Estimates, from a fitted model

For each compound: ML-estimated rigidity modulus [gigapascals]; ML-estimated formation enthalpy [eV per atom]; ML-estimated Debye temperature [K]; ML-estimated thermal conductivity [W/(m K)]
RbAuS2 is 9.2 -0.62 144 1.0
Ti2CSe [P63/mmc] is 109 -1.21 619 22
Si0.93Al0.07O1.972H0.016 is 47.2 -3.12 630 5.5
Ti2IrS is 79 -1.11 340 8
RbTiFeO4 is 26.0 -2.48 343 2.6
ScBr3 (scandium(III) bromide) is 10.0 -1.99 165 1.7
SrH2O2 is 19.6 -2.01 337 8
Si0.8Al0.2 is 50 0.03 532 23
Cr0.06Ti1.94Zr3 is 33.3 -0.04 269 13
Ca(LiO)2 [No. 164] is 66 -2.55 714 12
CsN10 is 6.6 0.36 191 1.6
RbAlTi2O6 is 63 -3.16 534 2.7
V5Sn2Ge [No. 140] is 70 -0.27 382 4.5
La2Zr2Se7 is 30.7 -1.88 241 0.8
Ag3Ge2Br7 is 7.6 -0.58 129 0.31
Sr2TaCo8 is 39.3 0.00 263 11
Mn0.294Fe0.686Mg0.01Ca0.01CO3 [No. 167] is 41.9 -1.65 491 3.3
BeFe2O4 (beryllium ferrite) is 82 -2.08 658 10
SbS [No. 225] is 18.1 -0.23 205 1.3
Hf0.95Zr0.05C0.98 is 191 -1.09 568 33
Ti3FeC is 91 -0.53 518 10
Cd2Sn is 16.3 -0.01 176 38
TcHO4 is 11.9 -1.28 262 2.8
Zr2GeC is 94 -0.96 471 26
Fe2.925Ca0.0729Sr0.0081Mg0.069Al1.9Si3O12 is 94 -2.76 715 4.3
Rb0.01Mg3Bi0.985Sb0.995Te0.01 is 14.7 -0.43 196 1.2
Cs4Ge23 is 28.4 -0.10 243 5.7
CaAl2SiN2O3 is 75 -2.62 693 4.8
Ta3Ga2 is 102 -0.29 326 20
Ti3Si0.42Ge0.58C2 is 133 -0.90 728 32
Hf6Sn3H16C13Se4 is 19.4 -0.32 262 3.9
Hf2Sc2O7 is 104 -3.83 547 2.2